# Values estimated by a neural network for materials that may not exist (not simulated directly)

[ML-HSE] Rb3GdV2O8 (space group P-3m1): estimated band gap = 4.96 eV
[ML-G0W0 with spin-orbit coupling] Ba2CaCdGe2Te4S4 (space group Cm): estimated band gap = 2.05 eV
[ML-HSE] Rb2GeSe4 (space group C2/c): estimated band gap = 2.47 eV
[ML-GW (G0W0@HSE06)] TlY(SO4)2 (space group P-3m1): estimated band gap = 8.65 eV
[ML-evGW0] K7P3 (space group P63/mmc): estimated band gap = 0.99 eV
[ML-HSE] GaSb3O6 (space group Pbca): estimated band gap = 3.32 eV
[ML-HSE] Ta4WGeB2 (space group I4/mcm): estimated band gap = 0.00 eV
[ML-HSE] TlLaSnBr6 (space group P21): estimated band gap = 3.84 eV